compound; space group; case; functional; remark; result
Au₅Ag₂Pt₂; P1̄; -; ML-DFT (r2SCAN); -; estimated band-gap energy 0.00 eV
K0.5Na0.5TaO3/Ba0.5Pb0.5TiO3 on KNbO3(001); -; -; an ML model of a dielectric-dependent hybrid+SOC; this method failed a lab check; CBO (Ba₀.₅Pb₀.₅TiO₃ − K₀.₅Na₀.₅TaO₃) -0.33 eV
LaZn5 on AlN(10-10); -; -; ML-DFT (r2SCAN); -; interfacial energy γ 1.64 J/m²
CsAuCl4; C2/c; -; ML-r2SCAN+rVV10; -; formation energy -1.19 eV per atom
single-layer BiOCl/Co(101̄0); -; -; ML-r2SCAN+rVV10; -; work per unit area to rigidly separate the interface 0.54 J/m²
single-layer α-In₂Se₃ (octahedral In down)/PdBi₂; -; -; ML-r2SCAN+rVV10; -; work per unit area to rigidly separate the interface 0.49 J/m²
interface between FeNi₃ and F-terminated diamond(001); -; -; ML-r2SCAN with HSE06 band edges; this method failed a lab check; Schottky barrier height for electrons 1.51 eV
Cu₅VAl₁₀Y₁₆O₄₈(101̄); P1̄; -; ML-DFT (r2SCAN); -; E_surf 1.55 J/m²
W₃Zn₂O₈; R3̄m; -; ML-DFT (r2SCAN); -; estimated band-gap energy 1.95 eV
Li6CoOF6; C2/m; -; ML-r2SCAN+U; -; effective mass of a hole (m*h) 11.5 m_0
BaCaS₂O₈; C2/m; -; ML-r2SCAN+U; -; electron band mass 0.65 m_0
amorphous Fe74Si26 oxide; -; -; ML-r2SCAN with HSE06's shift; "a learned potential made the glass; this method failed a lab check"; estimated E_Tauc 4.11 eV
SnAsO₃F; P2₁/c; F self-interstitial (Fᵢ), in the growth limit that most favours this defect; ML-r2SCAN+rVV10 with HSE06 band edges; further charges may be stable; midgap formation energy 0.82 eV
VSn₂Te₂; Pmn2₁; -; ML-r2SCAN+rVV10; -; formation energy -0.28 eV per atom
SnCoSc(112̄4); P6₃/mmc; -; ML-DFT (r2SCAN); -; E_vac − EF 3.92 eV
LaAl0.5Sc0.5O3/La0.5Y0.5Al0.25Lu0.75O3 on BaZr0.5Sn0.5O3(001); -; -; an ML model of a dielectric-dependent hybrid+SOC; this method failed a lab check; CBO (La₀.₅Y₀.₅Al₀.₂₅Lu₀.₇₅O₃ − LaAl₀.₅Sc₀.₅O₃) 0.55 eV
crystalline Nb₃HfC₄ deposited on ZrO₂, with 2 O/nm² at the interface; -; -; ML-DFT (r2SCAN); "a learned potential made the glass; this method failed a lab check"; effective workfunction Φ_eff 3.77 eV
CdLaFrTe₃(010); Cmcm; -; an ML model of the study of adsorption in HSE06 (starting from r2SCAN+rVV10's structures); -; H adsorption energy (HSE06) 1.70 eV
melt-quenched amorphous As₃₂S₆₈ (at.%); -; -; ML-r2SCAN+rVV10; a learned potential made the glass; mass per unit volume 2.86 g/cm^3
CdCaBaCl₆; P3̄1c; Cd on the Ca site (CdCa), in the growth limit that most favours this defect; ML-r2SCAN+rVV10 with HSE06 band edges; further charges may be stable; midgap formation energy 0.00 eV
NbSr₂O₃N; R3; -; ML-hybrid DFT (HSE06); -; electronic part of the relative permittivity (εel) 4.25
In3Ca on amorphous SiO2; -; -; ML-DFT (r2SCAN); "a learned potential made the glass; this method failed a lab check"; effective workfunction Φ_eff 3.27 eV
ZrBi₁₂O₂₀ sillenite; -; evaluated at temperature T = 300 K; ML-DFT (r2SCAN); -; lattice contribution to thermal conductivity in the isotopically pure limit 1.07 W/mK
interface between ZrIr₃ and β-Ga₂O₃(001); -; -; ML-r2SCAN with HSE06 band edges; this method failed a lab check; Schottky barrier height for electrons 0.26 eV